Read every value below as a machine-learned estimate of what the stated method would give, not as a calculation or measurement. Some random noise has been added.

Density functional theory with ML-estimated HSE06 puts the binding energy (neutral pair relative to its separate neutral parts, positive if bound) for Cr at an interstitial site in the first coordination shell of a single Ta interstitial in Ge (Fd-3m) at 1.6 eV.
We consider one Al atom in place of a host W atom and the C-on-Se substitution on neighbouring sites in bulk 2H-WSe2, for which the ML-estimated HSE06 neutral-pair binding energy is 1.2 eV.
Estimated interfacial work of separation (both surfaces relaxed, impurity retained by the one that binds it more strongly) for the Cu(001)/V-ended V2AlC(0001) (211 MAX structure) boundary decorated with C at 0.31 monolayer coverage (remark: this method has passed no lab check, and failed one on pairs that react) (ML-estimated r2SCAN+rVV10): 3.9 J/m².
According to ML-estimated HSE06, the incremental binding energy (separate cluster and interstitial minus the combined complex, all neutral) for the dopant-decorated vacancy C2V in silicon with one Al atom in an interstitial position attached equals about 6.5 eV.
Based on ML-estimated HSE06, the incremental binding energy (separate cluster and interstitial minus the combined complex, all neutral) for one Li atom in an interstitial position attached to a monovacancy with two C substituted in its first shell in Si (Fd-3m) is estimated at about 2.6 eV.
If ML-estimated HSE06 is used for interstitial Sc paired with the C interstitial at nearest-neighbour distance in diamond, the resulting binding energy (energy released when two neutral defects form a neutral pair) is about 4.4 eV.
The ML-estimated r2SCAN prediction for the segregation energy per dopant atom of an interstitial N atom at the Si(110) face beneath a layer of PdSi (remark: an idealized interface) is -0.85 eV.
